Values estimated by a neural network for known or invented materials (not simulated directly)

Crystal, Space group, Case, Theory, Remark, Result
Ba3Si4P6, "P21/m, monoclinic", -, ML-r2SCAN+rVV10, -, splitting between the lowest and second-lowest conduction bands 0.46 eV
K2MgTl2PbF8, "P21, monoclinic", -, ML-r²SCAN, -, vibrational Helmholtz free energy at 200 K 5.3 meV per atom
Ti2PuO6, "P-3m1, trigonal", -, ML-r2SCAN shifted to the HSE06 gap, -, n⊥c (λ = 589 nm) 2.49
Sr7Ta3O15, "P-4m2, tetragonal", -, ML-r²SCAN, -, minimum phonon thermal conductivity 0.99 W/(m K)
cubic Na(110)/TiO2(100) (P42/mnm) interface, -, -, ML-r2SCAN+rVV10 with HSE06 band edges, this method failed a lab check, p-type barrier height 2.97 eV
YGaSe3, "Ama2, orthorhombic", -, ML-r2SCAN+rVV10 shifted to the HSE06 gap, -, "ideal solar cell efficiency η (thickness L = 0.5 μm, direct absorption) 11.2 %"
Be7CdCu2Pb6S25, "Cc, monoclinic", -, ML-r²SCAN, -, net spin moment 0.000 μ_B/atom
Y2GaOGe, "P-3m1, trigonal", -, ML-r²SCAN, -, ρλ figure of merit along the worst transport axis 40.5 ×10⁻¹⁶ Ω m²
Rb2Na3Nb3Sb2O15, "P1, triclinic", -, ML-r²SCAN, -, r2SCAN band gap without spin-orbit coupling 2.98 eV
FrScP2S6, "Fdd2, orthorhombic", at 300 K, ML-r²SCAN, -, percentage of lattice thermal conductivity from wave-like tunnelling 17.6
VRh6Pt, "P4/mmm, tetragonal", -, ML-r²SCAN, -, average interband contribution to Im(ε) in the 800–2500 nm range 93.3
C23H28NO3As, "P1, triclinic", -, ML-r2SCAN+rVV10 shifted to the HSE06 gap, -, estimated onset energy in excess of the band gap Eg 0.036 eV